# Output of a DFT surrogate for real and hypothetical materials

Calculations on a Zn2IrAu(10-14) slab [R-3m, No. 166] with an ML model of the study of adsorption in HSE06 (starting from r2SCAN's structures) yield an energy of fluorine adsorption with the Heyd–Scuseria–Ernzerhof (HSE06) functional of -0.09 eV.
Calculations on a Cr3LaN(001) slab [P-1, No. 2] with ML-DFT (r2SCAN) yield a H adsorption energy (r2SCAN) of -0.80 eV.
With ML-RPBE, we obtain for a Ta2Nb3Ru2(10-1) slab [C2/m, No. 12] a ΔE_Cl (RPBE) of -2.15 eV.
With ML-RPBE, we obtain for an InAlSe3(11-23) slab [R3m, No. 160] an energy of adsorption of OH (GGA-RPBE) of 0.22 eV.
With ML-RPBE, we obtain for the (100) surface of KBiS2 [Fd-3m] a ΔE_C (RPBE) of 4.66 eV.
With ML-RPBE, we obtain for a Mn2Ni3Sn2(103) slab [P-4m2, No. 115] a ΔE_S (RPBE) of -1.73 eV.
With ML-RPBE, we obtain for a PtCu4Au3(112) slab [I4/mmm, No. 139] a ΔE_H (RPBE) of -0.25 eV.
Calculations on a Ti2MnCo3(001) slab [Cmmm, No. 65] with ML-DFT (r2SCAN) yield a *H2O adsorption energy ΔE from r2SCAN of -0.84 eV.
Calculations on a Ti2Co5Al3(10-110) slab [R-3m, No. 166] with ML-RPBE yield a ΔE_H (RPBE) of -0.75 eV.
Calculations on a Mg2Pd5Ag(116) slab [I4/mmm, No. 139] with ML-DFT (r2SCAN) yield an O adsorption energy (r2SCAN) of 0.61 eV.
Calculations on an Ir2GaGe(010) slab [Pmn21, No. 31] with ML-RPBE yield a ΔE_S (RPBE) of -0.84 eV.
Calculations on a V4FeGaC2(10-10) slab [P-6m2, No. 187] with an ML model of the study of adsorption in HSE06 (starting from r2SCAN's structures) yield an energy of sulfur adsorption with the Heyd–Scuseria–Ernzerhof (HSE06) functional of -2.31 eV.